compound	functional	remark	modulus of elasticity [GPa]
amorphous Si61P34La5 oxide	ML-r2SCAN+rVV10	a learned potential made the glass	58